In place of calculations or measurements, all entries below give a machine-learned model's estimate of what the named method would yield. Some random noise has been added.

We consider a film of Ni(001) on Pd-ended PdCoO₂(0001) with O impurities at 3.1e14 cm⁻² at the interface (remark: this method has passed no lab check, and failed one on pairs that react), for which the ML-estimated r²SCAN+rVV10 work of separation is about 4.04 J m-2.
Note on the Os(0001)/ZrO2-ended BaZrO₃(001) boundary decorated with Cl impurities at 1.2e15 cm⁻² (remark: not checked against measurements): relaxed work of adhesion with ML-estimated DFT-r2SCAN is about 0.1 J m-2.
For a system consisting of an extra F atom between lattice sites added to a single As3V defect in Si-I (remark: all defects neutral), the ML-estimated DFT-HSE06 binding energy of the added interstitial is 2.92 eV.
Within ML-estimated DFT-HSE06, the binding energy (positive if they attract) (between neutral defects) for the Na_{i}–Sc_{i} center in zincblende zinc sulphide (F-43m) comes to 1.01 eV.
Method: ML-estimated DFT-HSE06; property: binding energy E_b (neutral defects, > 0 is attractive); structure: a defect pair of a lanthanum-for-germanium substitution and an interstitial aluminum atom in zinc-blende SiGe (F-43m, an ordered alloy); value: 2.8 eV.
Density functional theory with ML-estimated DFT-HSE06 puts the total association energy (energy released when the vacancy and all dopants come together, all species neutral) for the Ga2Te2V cluster in diamond cubic elemental silicon (Fd-3m) at about 8.4 eV.
Estimated relaxed separation work (lower of the values for leaving the impurity on the film or on the substrate) for YF₃(111) coated with Au(001), with S at an areal density of 9.2 nm^-2 at the boundary (remark: not checked against measurements) (ML-estimated DFT-r2SCAN): 0.2 J m-2.
Q: What is the ML-estimated DFT-HSE06 binding energy (positive if they attract) (between neutral defects) for a Te vacancy next to N substituting for Te (V_Te–N_Te) in cadmium(II) telluride (CdTe)? A: 1.56 eV.
With ML-estimated DFT-r2SCAN, the relaxed film-substrate work of separation for the Cr(110)/YAlO₃(001) stack with a sheet density of 9.0e14 Cl atoms per cm² between the layers (remark: not checked against measurements) is 0.2 J m-2.
The ML-estimated DFT-r2SCAN functional places the segregation energy per atom (most stable interface position minus a position inside the semiconductor) for one S atom in an interstitial position at the interface between HfSi (FeB type) and SiGe(110) (remark: an idealized interface) at -3.1 eV.
Q: What is the ML-estimated DFT-HSE06 E_bind (> 0 is attractive) for neutral defects for the Mn-W pair (Mn_Ge–W_Si) in zinc-blende SiGe (an ordered alloy)? A: 2.1 eV.
The attachment energy (one extra neutral interstitial joining a neutral cluster, positive if bound) for an extra Li atom between lattice sites added to a vacancy with one Ga on neighbouring lattice sites in diamond-cubic germanium (Fd-3m), according to ML-estimated DFT-HSE06, is 1.54 eV.
The table lists the ML-estimated DFT-r2SCAN segregation energy per atom (most stable interface position minus a position inside the semiconductor) for Ga occupying one Si site at an interface site in the a-Ta₀.₆Si₀.₄O₂.₃/Si(001) stack (remark: an idealized interface; a learned potential made the glass) as about 0.26 eV.
[ML-estimated DFT-HSE06] The association energy (positive means attraction) for neutral pair from neutral constituents for a Ga$_\text{Si}$-Sc$_\text{Si}$ pair in zinc blende SiGe (F$\bar{4}$3m, chemically ordered alloy) is 0.2 eV.
